{"compound": "ThOS (thorium oxide sulfide)", "space_group": "P2_13", "method": "ML-r2SCAN", "stiffness coefficient c12 [GPa]": 94}
{"compound": "SrB2ZrO6", "space_group": "P2_1", "method": "ML-r2SCAN", "stiffness coefficient c12 [GPa]": 81}
{"compound": "Sc7Zr3", "space_group": "Immm", "method": "ML-r2SCAN", "stiffness coefficient c12 [GPa]": 39}
{"compound": "VCe4N5", "space_group": "R-3m", "method": "ML-r2SCAN", "stiffness coefficient c12 [GPa]": 86}
{"compound": "BaLa4Au5", "space_group": "P4/mmm", "method": "ML-r2SCAN", "stiffness coefficient c12 [GPa]": 48}
{"compound": "MnAl12As6Se10", "space_group": "P4_2/mmc", "method": "ML-r2SCAN", "stiffness coefficient c12 [GPa]": 29}
{"compound": "Ag2MgSnTe3S", "space_group": "Cm", "method": "ML-r2SCAN+rVV10", "stiffness coefficient c12 [GPa]": 27}
{"compound": "Ca9Se7S3", "space_group": "P3221", "method": "ML-r2SCAN+rVV10 and r2SCAN", "stiffness coefficient c12 [GPa]": 28}
{"compound": "C6H8ClAgN2", "space_group": "C2/c", "method": "ML-r2SCAN+rVV10", "stiffness coefficient c12 [GPa]": 13}
{"compound": "Te2BeF8", "space_group": "C2/m", "method": "ML-r2SCAN+rVV10", "stiffness coefficient c12 [GPa]": 20}
{"compound": "MoAsSe4", "space_group": "P2/m", "method": "ML-r2SCAN+rVV10", "stiffness coefficient c12 [GPa]": 32}
{"compound": "Ca3CrO6", "space_group": "Cmc2_1", "method": "ML-r2SCAN+U", "stiffness coefficient c12 [GPa]": 40}
{"compound": "Y4CoCu3", "space_group": "Pm", "method": "ML-r2SCAN", "stiffness coefficient c12 [GPa]": 56}
{"compound": "SbNb3W8", "space_group": "R3m", "method": "ML-r2SCAN", "stiffness coefficient c12 [GPa]": 180}
{"compound": "BaBeP2O7", "space_group": "P2_1/c", "method": "ML-r2SCAN", "stiffness coefficient c12 [GPa]": 37}
{"compound": "Ga2Ir2O7", "space_group": "Fd-3m", "method": "ML-r2SCAN", "stiffness coefficient c12 [GPa]": 161}
{"compound": "BaFeRu2Ge4", "space_group": "Pm", "method": "ML-r2SCAN", "stiffness coefficient c12 [GPa]": 64}
{"compound": "Sc7ZrB24O48", "space_group": "P1", "method": "ML-r2SCAN", "stiffness coefficient c12 [GPa]": 19}
{"compound": "ZnLaO(PO4)", "space_group": "P-1", "method": "ML-r2SCAN+U", "stiffness coefficient c12 [GPa]": 65}
{"compound": "Hf4CoIr3", "space_group": "P4/mmm", "method": "ML-r2SCAN", "stiffness coefficient c12 [GPa]": 163}
{"compound": "Ir4GaRh3", "space_group": "P4/mmm", "method": "ML-r2SCAN", "stiffness coefficient c12 [GPa]": 176}
{"compound": "CdCoO(PO4)", "space_group": "P-1", "method": "ML-r2SCAN+U", "stiffness coefficient c12 [GPa]": 85}
{"compound": "Sc4NiAu2Ga", "space_group": "R-3m", "method": "ML-r2SCAN", "stiffness coefficient c12 [GPa]": 84}
{"compound": "Mg6Pt2Au", "space_group": "P-3m1", "method": "ML-r2SCAN", "stiffness coefficient c12 [GPa]": 67}
{"compound": "PtIr2Te6", "space_group": "C2/m", "method": "ML-r2SCAN+rVV10", "stiffness coefficient c12 [GPa]": 51}
{"compound": "Zr4PN3", "space_group": "P6_3/mmc", "method": "ML-r2SCAN", "stiffness coefficient c12 [GPa]": 132}
{"compound": "Cu2AuS3", "space_group": "Fdd2", "method": "ML-r2SCAN", "stiffness coefficient c12 [GPa]": 64}
{"compound": "Tl13Te2Se2BrCl4", "space_group": "P2", "method": "ML-r2SCAN+rVV10", "stiffness coefficient c12 [GPa]": 15}
{"compound": "La6SnSr2Se3", "space_group": "C2/m", "method": "ML-r2SCAN+rVV10", "stiffness coefficient c12 [GPa]": 23}
{"compound": "Ta3ScMo2", "space_group": "P4/mmm", "method": "ML-r2SCAN", "stiffness coefficient c12 [GPa]": 121}
{"compound": "NbCu2", "space_group": "Imma", "method": "ML-r2SCAN", "stiffness coefficient c12 [GPa]": 125}
{"compound": "Co(CH4N2O)2(OCN)2", "space_group": "P-1", "method": "ML-r2SCAN+rVV10", "stiffness coefficient c12 [GPa]": 21}